- RhBi (P4/nmm), (100) surface: ML-DFT (PBEsol) surface energy 0.67 J/m²
- IrSnO4 (Pmma, No. 51), (201)-oriented surface: ML-r2SCAN meta-GGA surface energy 1.51 J/m²